Estimated by a model fitted to DFT

crystal & case & functional & migration barrier [eV] \\
\hline
fluorite-type calcium fluoride & migration of the platinum interstitial, neutral & estimated r2SCAN & 0.97 \\
α-quartz germanium dioxide & diffusion of the Te_{O}-V_{O} complex, +2 charge state & ML-estimated r2SCAN & 3.09 \\
tetragonal strontium titanate & migration of the fluorine interstitial, -1 charge state & ML-r2SCAN & 1.01 \\
zinc-blende ZnS & migration of the cobalt interstitial, neutral & ML-predicted HSE06 & 0.46 \\